Estimates, from a fitted model

Columns: ML-estimated characteristic Debye temperature [K]; ML-estimated formation enthalpy [eV atom⁻¹]; ML-estimated volume per atom [Å³/atom]
AgSb2Se2: 177 -0.19 26.0
CCo3Dy: 398 -0.31 12.32
monoclinic B2HfIr2 (Cc): 268 -0.75 12.04
monoclinic AlGe4Pr4Ru2 (C2/m): 272 -0.81 21.5
Ba2Sb2Sr: 164 -1.17 42.5
Ag0.06Au0.24TaS2: 232 -1.06 18.95
BaPd2Se3: 179 -1.00 25.2
tetragonal Be2EuPd2 (P4/nmm): 260 -0.54 16.29
Ba4Si20Ni3: 406 -0.33 19.34
Rh2Si2Sr: 353 -0.93 17.61
DyPdZn: 222 -0.74 19.52
Co0.85Ni0.15: 454 -0.03 11.06
Zn2O: 291 -0.97 14.00
GaLaYb: 181 -0.47 29.2
BaIr2Si2: 282 -0.85 20.1
PrOBiSe2: 196 -1.74 24.1
Fe0.34Rh1.66: 440 -0.04 13.60
Sb1.94As0.06Se3: 175 -0.25 27.1
V0.66Fe1.34P: 550 -0.67 11.41
CsPPbSe4: 129 -0.62 31.8
Co3Ni2Sb: 352 -0.10 12.73
LaNiOSb: 249 -1.87 19.46
Co0.87Ni0.13Sb3: 299 -0.15 22.9
MnN5Ti4: 712 -1.57 9.73